The numbers that follow are not calculations or measurements: all are machine-learned estimates of what the specified method would give. Some random noise has been added.

Property: best-site segregation energy; system: N at a site normally held by Si at the interface of iridium monosilicide (MnP type) on SiGe(110) (remark: an idealized interface); surrogate r2SCAN value: -1.6 eV.
In this work, the binding energy of the added interstitial for the Co_i defect trapped by a cluster of three Be substituted next to a vacancy in diamond cubic Si (remark: all defects neutral) at the surrogate HSE06 level is 1.9 eV.
The surrogate HSE06 prediction for the pairing energy for neutral defects (energy released on pairing) of Ag on Ge's site next to Bi on Ge's site in diamond-cubic Ge (Fd-3m) is 1.58 eV.
This section concerns the defect in diamond cubic Si (Fd-3m) made by adding an extra Pd atom between lattice sites to the Bi2V cluster, whose trap binding energy (last interstitial only, all species neutral, positive if trapped) in surrogate HSE06 is about 2.04 eV.
Surrogate r2SCAN+rVV10 predicts the relaxed separation work (lower of the values for leaving the impurity on the film or on the substrate) for a layer of tin(100) on a substrate of zinc oxide (10-10) with an amount of Mn equivalent to 1.08 ML sandwiched between them (remark: this method failed a lab check: a work of adhesion's change between two substrates) to be about 1.4 J m⁻².
The surrogate r2SCAN value of the relaxed separation energy per unit area for cobalt(0001) deposited over an amount of Ti equivalent to 1/2 ML on calcium fluoride (111) (remark: not checked against measurements) is 1.2 J m⁻².
[surrogate HSE06] The pair binding energy for neutral pair from neutral constituents (positive means attraction) for a cobalt–phosphorus defect pair (Co_i–P_Hf) in monoclinic HZO (Pc, an ordered alloy) is 3.6 eV.
Surrogate HSE06 total binding energy (energy released on assembling the neutral cluster from isolated neutral defects) for the Ga4V cluster in α-Ge: 2.2 eV.
Estimated Eb (positive = bound) for neutral defects for a substitutional P impurity at the O site complexed with an interstitial Fe atom in cubic scandium oxide (surrogate HSE06): 3.3 eV.
With the surrogate HSE06 functional, the pair binding energy (neutral pair from neutral constituents, energy cost of separating the pair) for Mo on Zr's site next to interstitial Zn in monoclinic ZrO2 (P21/c) works out to 3.3 eV.
The surrogate r2SCAN prediction for the bulk-to-interface segregation energy of a substitutional Zn atom at the plane of contact between TiPt3 and silicon(110) (remark: an idealized interface) is -1.86 eV.
Result for the Hf-Li pair (Hf_Si–Li_Ge) in zincblende SiGe (long-range-ordered alloy), surrogate HSE06 level, binding energy of the complex for neutral defects (positive if bound): 2.38 eV.
The surrogate r2SCAN number for the relaxed work of adhesion of osmium(0001) deposited over 0.29 ML of C on tungsten trioxide (001) (remark: not checked against measurements) is 0.5 J m⁻².
The surrogate r2SCAN functional places the segregation energy (energy change on moving the dopant from inside the semiconductor to its most stable interface site) for the Se-on-Si substitution at the junction of pentatantalum trisilicide (relaxed from COD 1528331) and silicon(111) (remark: an idealized interface) at about -2.1 eV.
For reference, the surrogate HSE06 E_bind (neutral pair from neutral constituents, positive if bound) for the Cl-S pair (Clᵢ–Sᵢ) in diamond cubic silicon is 0.34 eV.
The surrogate r2SCAN+rVV10 value of the relaxed separation energy per unit area for a layer of silver(001) on a substrate of Ta-terminated ditantalum boride (001) with 1.0e15 atoms/cm² of O sandwiched between them (remark: this method has passed no lab check, and failed one on pairs that react) is about 0.68 J m⁻².
Surrogate r2SCAN+rVV10 relaxed adhesion energy (work per area to split the interface, minimized over which surface keeps the impurity) for a layer of platinum(001) on a substrate of Li-terminated lithium aluminate (101) with 2.4 atoms of S per square nanometre sandwiched between them (remark: this method failed a lab check: a work of adhesion's change between two substrates): 0.8 J m⁻².
The predicted impurity-modified work of separation for yttrium(0001) bonded to yttrium fluoride (010) with C at a dose of 1.3e15 cm^-2 in between (remark: this method failed a lab check: a work of adhesion's change between two substrates), using surrogate r2SCAN+rVV10, is 1.10 J m⁻².
